TiPtGe [F-43m], P on Ge's site by ML-DD-RSH-CAM (remark: further charges may be stable) → (+1/0) level relative to the valence band maximum 1.49 eV
pyrochlore Tm2Ti2O7, titanium-on-thulium antisite defect (Ti_Tm) by ML-DD-RSH-CAM (remark: further charges may be stable; 4f levels left out) → (+1/0) level relative to the valence band maximum 3.78 eV
La2SeS2 [Immm], S vacancy by ML-r2SCAN+rVV10 with HSE06 band edges (remark: further charges may be stable) → (+1/0) level relative to the valence band maximum 2.62 eV
SrNi3O4 [Cm, monoclinic], manganese-for-nickel substitution (Mn_Ni) by ML-HSE06 (remark: further charges may be stable) → (+1/0) level relative to the valence band maximum 1.14 eV
MgIn2GeN4 [Pmn21], In on N's site by ML-r2SCAN with HSE06 band edges (remark: further charges may be stable) → (+1/0) level relative to the valence band maximum 1.94 eV
NaHf2N3 [Fddd, orthorhombic], oxygen-for-nitrogen substitution (O_N) by ML-HSE06 (remark: further charges may be stable) → (+1/0) level relative to the valence band maximum 1.97 eV
La2(SeO3)3 [Pnma, orthorhombic], fluorine-for-oxygen substitution (F_O) by ML-r2SCAN with HSE06 band edges (remark: further charges may be stable) → (+1/0) level relative to the valence band maximum 2.13 eV
Ca2BeN2 [C2/m, monoclinic], gallium-for-calcium substitution (Ga_Ca) by ML-DD-RSH-CAM (remark: further charges may be stable) → (+1/0) level relative to the valence band maximum 2.56 eV
tetragonal Sr2MgWO6, chlorine-for-oxygen substitution (Cl_O) by ML-HSE06 (remark: further charges may be stable) → (+1/0) level relative to the valence band maximum 3.73 eV
MgMoO4 [C2/m], N on O's site by ML-HSE06 (remark: further charges may be stable) → (+1/0) level relative to the valence band maximum 0.94 eV
CsErCdTe3 [Cmcm, orthorhombic], zirconium-for-erbium substitution (Zr_Er) by ML-r2SCAN+rVV10 with HSE06 band edges (remark: further charges may be stable; 4f levels left out) → (+1/0) level relative to the valence band maximum 1.12 eV
Hg3ZnS4 [P-43m], interstitial H by ML-DD-RSH-CAM (remark: further charges may be stable) → (+1/0) level relative to the valence band maximum 1.30 eV
Sr7Zr(BO3)6 [R-3], Al on B's site by ML-r2SCAN with HSE06 band edges (remark: further charges may be stable) → (+1/0) level relative to the valence band maximum 0.81 eV
AgCdInSe3 [Cm, monoclinic], hydrogen in an interstitial position (H_i) by ML-HSE06 (remark: further charges may be stable) → (+1/0) level relative to the valence band maximum 0.74 eV
WMoS4 [Cmm2], Br on S's site by ML-r2SCAN+rVV10 with HSE06 band edges (remark: further charges may be stable) → (+1/0) level relative to the valence band maximum 1.03 eV
CdCN2 [P6_3/mmc, hexagonal], oxygen-for-nitrogen substitution (O_N) by ML-HSE06 (remark: further charges may be stable) → (+1/0) level relative to the valence band maximum 2.64 eV
beta-NaBH4 [P4_2/nmc, tetragonal], calcium-for-sodium substitution (Ca_Na) by ML-r2SCAN with HSE06 band edges (remark: further charges may be stable) → (+1/0) level relative to the valence band maximum 6.57 eV
CuAuIn2O4 [P-6m2], interstitial H by ML-r2SCAN with HSE06 band edges (remark: further charges may be stable) → (+1/0) level relative to the valence band maximum 0.94 eV
KBa2Sr6Li3Cu4P8 [P-1, triclinic], palladium-for-strontium substitution (Pd_Sr) by ML-r2SCAN with HSE06 band edges (remark: further charges may be stable) → (+1/0) level relative to the valence band maximum 0.06 eV
Ca3UN4 [I4/mmm, tetragonal], vacancy on the nitrogen sublattice (V_N) by ML-DD-RSH-CAM (remark: further charges may be stable) → (+1/0) level relative to the valence band maximum 2.06 eV
Sc3GaS6 [Cmc2_1, orthorhombic], vacancy on the sulfur sublattice (V_S) by ML-DD-RSH-CAM (remark: further charges may be stable) → (+1/0) level relative to the valence band maximum 2.80 eV
KEuW2O8 [C2/c, monoclinic], vacancy on the oxygen sublattice (V_O) by ML-DD-RSH-CAM (remark: further charges may be stable) → (+1/0) level relative to the valence band maximum 4.23 eV
Ag2CdZn3Ga2S8 [P1, triclinic], phosphorus-for-gallium substitution (P_Ga) by ML-r2SCAN with HSE06 band edges (remark: further charges may be stable) → (+1/0) level relative to the valence band maximum 1.54 eV
CaTe2O5 [P2_1/c, monoclinic], antimony-for-tellurium substitution (Sb_Te) by ML-HSE06 (remark: further charges may be stable) → (+1/0) level relative to the valence band maximum 1.40 eV
AlB3O6 [Ibam, orthorhombic], zinc-for-aluminum substitution (Zn_Al) by ML-DD-RSH-CAM (remark: further charges may be stable) → (+1/0) level relative to the valence band maximum 1.47 eV
Ca7MgCd7Se15 [P31m, trigonal], indium-for-cadmium substitution (In_Cd) by ML-HSE06 (remark: further charges may be stable) → (+1/0) level relative to the valence band maximum 2.10 eV
RhAs2 [P2_1/c, monoclinic], hafnium-for-arsenic substitution (Hf_As) by ML-HSE06 (remark: further charges may be stable) → (+1/0) level relative to the valence band maximum 0.29 eV
Ca3CdO4 [Pmmn, orthorhombic], lithium-for-oxygen substitution (Li_O) by ML-DD-RSH-CAM (remark: further charges may be stable) → (+1/0) level relative to the valence band maximum 4.38 eV
Ca4Sb2O [I4/mmm, tetragonal], carbon-for-antimony substitution (C_Sb) by ML-r2SCAN+rVV10 with HSE06 band edges (remark: further charges may be stable) → (+1/0) level relative to the valence band maximum 0.06 eV
Ca3SiO [Pnma], Ni on Ca's site by ML-r2SCAN with HSE06 band edges (remark: further charges may be stable) → (+1/0) level relative to the valence band maximum 0.01 eV
palmierite-type Ba3(PO4)2, lanthanum-for-barium substitution (La_Ba) by ML-HSE06 (remark: further charges may be stable) → (+1/0) level relative to the valence band maximum 6.11 eV
Ba2MnTaO6 [C2/c, monoclinic], manganese self-interstitial (Mn_i) by ML-HSE06 (remark: further charges may be stable) → (+1/0) level relative to the valence band maximum 2.37 eV